formula & functional & remark & ΔVT [V] \\
\hline
amorphous SiO2/HfO2 with an oxide layer of 75% Gd and 25% Ga & ML-r²SCAN & a learned potential made the glass; this method failed a lab check; the HfO2 is largely crystalline & -0.345 \\